1. HfPd3 on AlN(10-10): ML-r2SCAN interfacial energy 2.23 J/m2
2. AsI3 (Cmcm): ML-r2SCAN high-frequency dielectric constant ε_∞ (r2SCAN) 7.67